{"formula": "monolayer PdS2 on Rh(111)", "xc": "ML-r2SCAN+rVV10 with HSE06 band edges", "remark": "this method failed a lab check", "electron barrier [eV]": 0.80}
{"formula": "KNbO3/LaAl0.5Sc0.5O3 on KTaO3(001)", "xc": "an ML model of a dielectric-dependent hybrid + spin-orbit coupling", "remark": "this method failed a lab check", "hole barrier from the first layer into the second [eV]": 0.13}
{"formula": "LiYCaWN4", "sg": "Pc", "xc": "ML-r2SCAN", "remark": "without LO-TO splitting", "highest zone-center phonon [cm-1]": 903}
{"formula": "In0.75Al0.0625Ga0.1875As/InGaAs (In fraction 0.4375) interface, pseudomorphic on InP(001)", "xc": "ML-HSE06 + spin-orbit coupling", "remark": "this method failed a lab check", "electron barrier from the first layer into the second [eV]": 0.06}